{"compound": "hexagonal Re", "space_group": "P6_3/mmc, hexagonal", "system": "dilute solid solution of vanadium", "method": "ML-r2SCAN", "heat of solution from its element [eV]": -0.4}
{"compound": "InP/ZnSe heterojunction, coherently strained to (110)-oriented InP", "method": "ML-HSE06 with spin–orbit coupling", "remark": "this method failed a lab check", "electron barrier from the first layer into the second [eV]": 0.1}